Estimates for ideal, clean interfaces

NbB<sub>2</sub>(11-20)/CoAl(110) by surrogate r2SCAN+rVV10 → work of separation 3.84 J/m^2
R-3m RbDyS2(10-14) on I-42d ZnSnSb2(110) by surrogate r2SCAN+rVV10 → work of separation 0.58 J/m^2
Al(100)/PtGe<sub>2</sub>(101) by surrogate r2SCAN+rVV10 → work of separation 2.27 J/m^2
LiTl(100)/Y<sub>2</sub>BiO<sub>2</sub>(001) by surrogate r2SCAN+rVV10 → work of separation 1.81 J/m^2
interface between Ca(111) and B-terminated VB<sub>2</sub>(0001) by surrogate r2SCAN+rVV10 (remark: this method has passed no lab check, and failed one on pairs that react) → work of separation 3.28 J/m^2
I4/m Hf5Te4(100) on F-43m CdTe(110) by surrogate r2SCAN+rVV10 (remark: this method failed a lab check: work of separation) → work of separation 0.4 J/m^2
interface between Nb(110) and MgWO<sub>4</sub>(−111) by surrogate r2SCAN+rVV10 (remark: this method failed a lab check: a work of adhesion's change between two substrates) → work of separation 2.12 J/m^2
LaTe(100)/NdTe(100) by surrogate r2SCAN+rVV10 → work of separation 1.2 J/m^2
Nb<sub>3</sub>Te<sub>4</sub>(10-10)/trigonal SiO<sub>2</sub>(10-10) by surrogate r2SCAN+rVV10 (remark: this method failed a lab check: work of separation) → work of separation 1.45 J/m^2
Pm-3m Sc3InN(111) on Im-3m Nb(100) by surrogate r2SCAN+rVV10 → work of separation 2.95 J/m^2
Zr<sub>5</sub>Al<sub>3</sub>C(0001)/SrZn<sub>2</sub>As<sub>2</sub>(0001) by surrogate r2SCAN+rVV10 (remark: this method failed a lab check: work of separation) → work of separation 2.11 J/m^2
MoP(0001)/CoGe<sub>2</sub>(201) by surrogate r2SCAN+rVV10 → work of separation 4.35 J/m^2
WB(001)/CuS(0001) by surrogate r2SCAN+rVV10 → work of separation 2.22 J/m^2
Fd-3m LaPt2(100) on Fm-3m HoTe(100) by surrogate r2SCAN+rVV10 → work of separation 1.86 J/m^2
Ti<sub>3</sub>InN(100)/SrNbO<sub>3</sub>(010) by surrogate r2SCAN+rVV10 → work of separation 3.98 J/m^2
Fm-3m Au(110) on Fm-3m HfB12(110) by surrogate r2SCAN+rVV10 → work of separation 3.32 J/m^2
Sm<sub>2</sub>O<sub>2</sub>S(0001)/hexagonal Si<sub>3</sub>N<sub>4</sub>(0001) by surrogate r2SCAN+rVV10 → work of separation 3.24 J/m^2
rhombohedral LaAlO<sub>3</sub>(10-14)/FeP<sub>2</sub>(010) by surrogate r2SCAN+rVV10 → work of separation 1.12 J/m^2
C2/m Pt3Si(110) on Fm-3m CoSi2(111) by surrogate r2SCAN+rVV10 → work of separation 3.36 J/m^2
Na<sub>2</sub>O(110)/Sr<sub>2</sub>Nb<sub>2</sub>O<sub>7</sub>(010) by surrogate r2SCAN+rVV10 → work of separation 1.35 J/m^2
interface between TiAl(101) and Sc-terminated ScB<sub>2</sub>(11−21) by surrogate r2SCAN+rVV10 (remark: this method has passed no lab check, and failed one on pairs that react) → work of separation 2.18 J/m^2
AlB2-type YSi<sub>2</sub>(11-20)/NbRu(101) by surrogate r2SCAN+rVV10 → work of separation 3.12 J/m^2
HfN(100)/BaNbO<sub>3</sub>(100) by surrogate r2SCAN+rVV10 → work of separation 1.81 J/m^2
Pb(100)/InVO<sub>4</sub>(011) by surrogate r2SCAN+rVV10 (remark: this method failed a lab check: work of separation) → work of separation 0.64 J/m^2
Ru(0001)/La<sub>2</sub>O<sub>2</sub>S(0001) by surrogate r2SCAN+rVV10 (remark: this method failed a lab check: work of separation) → work of separation 1.37 J/m^2
Fm-3m Pt(110) on R-3m Y2C(0001) by surrogate r2SCAN+rVV10 → work of separation 4.63 J/m^2
AuSn(10-10)/Ti<sub>3</sub>AlN(100) by surrogate r2SCAN+rVV10 → work of separation 2.14 J/m^2
NiMnSb(111)/Cu<sub>2</sub>HgSiTe<sub>4</sub>(110) by surrogate r2SCAN+rVV10 (remark: this method failed a lab check: work of separation) → work of separation 1.85 J/m^2
P63/mmc Mg(0001) on I-42m Cu2ZnGeS4(103) by surrogate r2SCAN+rVV10 (remark: this method failed a lab check: work of separation) → work of separation 1.16 J/m^2
Sr<sub>3</sub>As<sub>4</sub>(110)/SrHfO<sub>3</sub>(010) by surrogate r2SCAN+rVV10 → work of separation 0.97 J/m^2
YZn(100)/cubic PbTiO<sub>3</sub>(100) by surrogate r2SCAN+rVV10 (remark: this method failed a lab check: work of separation) → work of separation 2.99 J/m^2
interface between Pt(001) and Y-terminated YB<sub>2</sub>(0001) by surrogate r2SCAN+rVV10 (remark: this method has passed no lab check, and failed one on pairs that react) → work of separation 5.26 J/m^2